Rough figures, taken from calculations and perturbed at random

monoclinic HfO2, C–H complex (C_O–H_i)
functional: approximate HSE06 hybrid DFT
complex binding energy for C_O (q = -2) + H_i (q = -1) → (C_O-H_i) (q = -3) (positive means attraction): -0.17 eV